formula	theory	unrelaxed work of separation W_sep [J/m^2]
monolayer Bi2Se3 on Pt3Sn(111)	ML-r2SCAN+rVV10	0.83
Sb(01-12)–monolayer WSi2N4 interface	ML-r2SCAN+rVV10	0.32
monolayer GaTe on Tl(0001)	ML-r2SCAN+rVV10	0.37
HfSiS–monolayer α-In2Se3 (tetrahedral In down) interface	ML-r2SCAN+rVV10	0.29
monolayer SnS on Cu(111)	ML-r2SCAN+rVV10	1.05
NbSe2–monolayer Sb2Te3 interface	ML-r2SCAN+rVV10	0.31
monolayer InSe on Ca2N	ML-r2SCAN+rVV10	2.38
monolayer PtSe2 on CoSi2(110)	ML-r2SCAN+rVV10	1.03
monolayer PtSe2 on Cd(10-10)	ML-r2SCAN+rVV10	0.50
Co(10-10)–monolayer SnS2 interface	ML-r2SCAN+rVV10	5.77
TaS2–monolayer phosphorene interface	ML-r2SCAN+rVV10	0.33
Cd(10-10)–monolayer ZrS3 interface	ML-r2SCAN+rVV10	0.40
Nb(110)–monolayer MoS2 interface	ML-r2SCAN+rVV10	2.29
Rh(111)–monolayer Bi2Se3 interface	ML-r2SCAN+rVV10	1.67
AuAl2(111)–monolayer Bi2Se3 interface	ML-r2SCAN+rVV10	0.94
TaC(100)–monolayer WSi2N4 interface	ML-r2SCAN+rVV10	0.44